Surrogate-model predictions

Pnma BeAl2O4(101) on R-3c LaAlO3(01-12) by ML-estimated r2SCAN+rVV10 => interface separation energy 2.2 J/m²
MgCu2-type YPt2(111)/cubic zinc sulfide (110) interface by ML-estimated r2SCAN+rVV10 (remark: this method failed a lab check: work of separation) => interface separation energy 1.8 J/m²